Output of a DFT surrogate for known or invented materials (not first-principles results):

Crystal  Symmetry  Case  Functional  Ionisation energy [eV]
monoclinic VTiMnSe$_2$S$_2$  Cm, monoclinic  (110)-oriented surface  ML-r2SCAN+rVV10  5.26